Machine-learning estimates for materials that may not exist:

| Formula | Space group | Functional | Predicted band gap [eV] |
|---|---|---|---|
| Cu2MgS2 | P-3m1 | ML-HSE06 | 2.15 |